* YNiGe (P3121, trigonal): ML-r2SCAN elastic tensor component C44 60.1 GPa
* Ba5Ga2Ge (I4/mcm): ML-r2SCAN cohesive energy per atom 2.92 eV per atom